Values estimated by a neural network for possibly hypothetical materials.

1. C₁₆CaMg₇ (R3m, #160): ML-r2SCAN estimated band gap Eg 0.9 eV
2. NbSc₅Zr₂ (Pbam, #55): ML-r2SCAN plasma energy ħω_p 2.2 eV
3. (101̄3) Ba₂Cu₃NiSi₂ surface (P3m1, #156): ML-r2SCAN E_surf 0.9 J m-2
4. amorphous HfSiO₄ with a crystalline AuTi overlayer: ML-r2SCAN (remark: a learned potential made the glass; this method failed a lab check) eWF 4.2 eV
5. Bi₇Np₃ (Immm, #71): ML-r2SCAN+rVV10 plasma energy ħω_p 2.8 eV
6. DyPdSb (F-43m), Sb vacancy: ML-HSE06 (remark: further charges may be stable; 4f levels left out) (0/-) CTL above the VBM 0.3 eV
7. As₆Mg₂Sr₇ (C2/m, #12): ML-r2SCAN ΔEf -1.3 eV/atom
8. CaFe₂O₁₀Si₃ (Cmm2, #35): ML-r2SCAN average linear thermal expansion coefficient at 300 K 5 ppm/°C
9. BaGe₂P₂ (P4₂mc, #105): ML-r2SCAN+rVV10 modulus of elasticity in shear 36 GPa
10. interface of ZnCdS (Zn fraction 0.4375) with SiGe (Ge fraction 0.9375), pseudomorphic on Al₀.₅₆₂₅Ga₀.₄₃₇₅As(001): ML-HSE06+SOC (remark: this method failed a lab check) band offset CBM(Si₀.₀₆₂₅Ge₀.₉₃₇₅) − CBM(Zn₀.₄₃₇₅Cd₀.₅₆₂₅S) 0.3 eV
11. amorphous S16In10Ni74: ML-r2SCAN (remark: a learned potential made the glass) zero-frequency dielectric constant 16
12. cubic C(110)/Ba₃SiO₅(112): ML-r2SCAN+rVV10 with HSE06 band edges band offset VBM(C) − VBM(Ba₃SiO₅) -1.3 eV
13. (100) Ni₆ScY surface (Pm3̄m, #221): ML-RPBE RPBE-calculated adsorption energy E_ads for OH -1.2 eV
14. zirconium silicon lanthanum oxide glass (Zr₀.₄Si₀.₃₁La₀.₂₉O₁.₈₅₅): ML-r2SCAN+rVV10 (remark: a learned potential made the glass) E-modulus 95 GPa
15. SiTaMgON glass (30.1 at.% Si, 5.2 at.% Ta, 1.9 at.% Mg, 38.3 at.% O and 24.5 at.% N): an ML model of a learned potential density (d) 3.5 g/cm3
16. (110) Mo₂Ru surface (Fm3̄m, #225): ML-r2SCAN workfunction 4.5 eV
17. FLa₅O₇ (C2/m, #12): ML-r2SCAN+rVV10 estimated band gap Eg 4.1 eV
18. SiAlON glass (29.7 at.% Si, 12.7 at.% Al, 15.5 at.% O and 42 at.% N): ML-r2SCAN (remark: a learned potential made the glass) zero-frequency dielectric constant 8
19. (112̄0) As₂LiSn₂ surface (R3̄m, #166): ML-r2SCAN workfunction 4.5 eV
20. Li₂O₄PbSi (I4̄2m, #121): ML-r2SCAN (remark: without LO-TO splitting) highest phonon wavenumber at q = 0 (without LO–TO splitting) 880 cm^-1
21. P212121 BeO2H2(001) on Fd-3m Ge(110): ML-r2SCAN+rVV10 (remark: this method failed a lab check) work of separation W_sep 0.6 J m-2
22. TiAl₂ contact on CdS(0001̄): ML-r2SCAN with HSE06 band edges (remark: this method failed a lab check) Schottky barrier Φn 0.3 eV
23. MgB12N2 (C2/c): ML-r2SCAN static εr 11
24. Cd₅K₄Mg₁₅Ti₄ (P3m1, #156), Cd and Ti on each other's sites, charge: 0: ML-r2SCAN energy cost of swapping two nearby atoms 0.3 eV